{"formula": "W3Mo4Mn", "sg": "Im-3m, no. 229", "xc": "ML-r2SCAN", "optical reflectivity R at 650 nm [%]": 60}